Output of a DFT surrogate for possibly hypothetical materials

Sr2HfSiNi4As4 in P-3m1 by ML-r2SCAN => phonon-limited resistivity at 300 K 35.1 μΩ cm
Mn1 Te3 V1 in R-3 by ML-r2SCAN => phonon-limited resistivity at 300 K 117 μΩ cm